# Surrogate-model predictions for real and hypothetical materials

With ML-r2SCAN+U, we obtain for Pb3MnSb2S9 (space group C2/c) (at 300 K) a median lifetime of heat-carrying phonons of 6.8 ps.
Calculations on Fe3(AlO3)2 (space group Pnnm, No. 58) (temperature: 300 K) with ML-r2SCAN+U yield a median lifetime of heat-carrying phonons of 7.1 ps.
With ML-r2SCAN, we obtain for Nb6In3Ni2Sb3Ir4 (space group P2_1, No. 4) (temperature: 300 K) a median lifetime of heat-carrying phonons of 29.5 ps.
With ML-r2SCAN, we obtain for Cu2ZnSiTe3S (space group Cm, No. 8) (temperature: 300 K) a median lifetime of heat-carrying phonons of 53 ps.
Calculations on Zr3PdSiS7 (space group P6_3, No. 173) (temperature: 300 K) with ML-r2SCAN yield a median lifetime of heat-carrying phonons of 13.7 ps.
Calculations on MgMnTeS6 (space group P-31c, No. 163) (temperature: 300 K) with ML-r2SCAN+U yield a median lifetime of heat-carrying phonons of 12.6 ps.
Calculations on Ag2CdGeTe4 (space group P2_1/m, No. 11) (temperature: 300 K) with ML-r2SCAN yield a median lifetime of heat-carrying phonons of 12.0 ps.
Calculations on Mn4InGa4MoO14 (space group C2, No. 5) (temperature: 300 K) with ML-r2SCAN+U yield a median lifetime of heat-carrying phonons of 20.3 ps.
With ML-r2SCAN, we obtain for GaCoS3 (space group Pnma) (at 300 K) a median lifetime of heat-carrying phonons of 34.6 ps.
Calculations on CoScO2S (space group P21/m) (at 300 K) with ML-r2SCAN yield a median lifetime of heat-carrying phonons of 9.5 ps.
Calculations on Li2TaSbO6 (space group R-3, No. 148) (temperature: 300 K) with ML-r2SCAN yield a median lifetime of heat-carrying phonons of 8.9 ps.
With ML-r2SCAN+U, we obtain for CaCd2O4 (space group P2_1/m, No. 11) (temperature: 300 K) a median lifetime of heat-carrying phonons of 6.2 ps.
Calculations on Ag2CdAsS4 (space group I-42m, No. 121) (temperature: 300 K) with ML-r2SCAN yield a median lifetime of heat-carrying phonons of 3.27 ps.
Calculations on AgErAl4S8 (space group P2/m, No. 10) (temperature: 300 K) with ML-r2SCAN yield a median lifetime of heat-carrying phonons of 4.3 ps.
With ML-r2SCAN+rVV10, we obtain for Ba6TeS5 (space group C2/m, No. 12) (temperature: 300 K) a median lifetime of heat-carrying phonons of 27.1 ps.
With ML-r2SCAN+rVV10, we obtain for HfOF3 (space group P-1) (at 300 K) a median lifetime of heat-carrying phonons of 5.7 ps.